Estimates, from a fitted model

In SrLa0.85Eu0.15O4B the ML-estimated energy gap is 5.9 electronvolts at room temperature.